Machine-learning estimates for real and hypothetical materials

With ML-r2SCAN+rVV10 with HSE06 band edges, we obtain for Se vacancy in Sr2GaTbSe5 [Cmc21] (in the growth that favours it most) (remark: further charges may be stable) a formation energy at the VBM for charge state +2 of -1.11 eV. Calculations on NiAlW2O8 [P1] with ML-r2SCAN+U shifted to the HSE06 gap yield a direct-transition absorption coefficient α(589 nm) of 3.9 per μm. With ML-r2SCAN, we obtain for Hf6Au16Si7 [Fm-3m] a universal elastic anisotropy index of 0.260. With ML-r2SCAN+rVV10, we obtain for a neutral missing bismuth atom (v_Bi) in Cs₇BiTeS₄ [P2₁3] a net moment change per monovacancy (ΔM_vac) of 1.024 μ_B. With ML-r2SCAN, we obtain for the (0 1 0) Y₄CuGe₈ surface [Pmm2] an isotropic surface stress f (tensile positive) of 0.26 N/m. Calculations on amorphous As₂₇Ge₄₅Se₂₈ with ML-r2SCAN+rVV10 (remark: a learned potential made the glass) yield an average nearest-neighbor bond length of 2.469 angstrom. With ML-r2SCAN, we obtain for NbCo₅P₆ [Immm] a reflectance at 633 nm of 49.2 %. Calculations on LaNi₂Rh₂ [P4/nmm] with ML-r2SCAN yield a 700–1350 nm absorption cross section per volume of a sphere in water in the small-particle limit of 3.72 μm²/μm³. With ML-r2SCAN+rVV10 with HSE06 band edges, we obtain for interstitial hydrogen (Hᵢ) in Hf₂TeS₆ [C2/m] (Δμ at the growth limit of lowest defect ΔHf) (remark: further charges may be stable) a formation energy at the VBM for charge state -1 of 2.60 eV. With ML-r2SCAN with HSE06's shift, we obtain for amorphous Zr₀.₆₃Mg₀.₂₈Na₀.₀₉O₁.₅₈₅ (remark: a learned potential made the glass; this method failed a lab check) a refractive index n at λ = 633 nm of 2.036. Calculations on IrAs₄O₁₂ [R32] with ML-r2SCAN+U shifted to the HSE06 gap yield a direct-transition absorption coefficient α(589 nm) of 1.7 per μm. With ML-r2SCAN+rVV10, we obtain for the Mo-ended A15-structured Mo₃Si(110)–Bi(0001) interface (remark: this method failed a lab check) a work of adhesion (capped at twice the metal surface energy) of 0.62 J m-2. Calculations on NaBi4TcO10 [P-1] with ML-HSE06 yield a predicted Eg^dir of 2.06 eV. With ML-r2SCAN, we obtain for Ca₂ZrTiNi₂H₁₂ [F4̄3m] a modulus of elasticity in tension of 131 GPa. With ML-r2SCAN, we obtain for HfPd₂Ag₂ [Cmmm] an interband ε2 at 2 eV of 17.8. With ML-r2SCAN, we obtain for Hf₅CuAs₃ [P6₃/mcm] an elastic stiffness constant C44 of 77.7 GPa. With ML-r2SCAN, we obtain for Ba₂MgZn₃Sn₄ [P4̄m2] a plasmonic figure of merit −ε′/ε″ at 633 nm of 0.00. Calculations on NbV₂Pd₉ [P4/mmm] with ML-r2SCAN yield an interband ε2 at 1 eV of 38.7. Calculations on Mn₇Fe₇NiPt [Amm2] with ML-r2SCAN yield a 700–1350 nm absorption cross section per volume of a sphere in water in the small-particle limit of 4.37 μm²/μm³. Calculations on Zr₃P₂Ga₄ [C2/m] with ML-r2SCAN yield a mean imaginary dielectric constant ε₂ due to interband transitions at wavelengths of 800 to 2500 nm of 36.4. With ML-r2SCAN shifted to the HSE06 gap, we obtain for CaMgVO₄Cl [C2/c] a static refractive index n(0) of 1.86. Calculations on amorphous In₀.₅₃Zn₀.₂₇Ge₀.₁₅Sn₀.₀₅O₁.₄₆₅ with ML-r2SCAN+rVV10 (remark: a learned potential made the glass) yield an average nearest-neighbor bond length of 2.069 angstrom. With ML-r2SCAN, we obtain for HfPd₆Sn [P4/mmm] a cell volume per atom of 15.9 A^3/atom. With ML-r2SCAN shifted to the HSE06 gap, we obtain for ZnHf₂N₂S₂ [R3̄m] a predicted excess of the optical onset over the energy gap of 1.068 eV.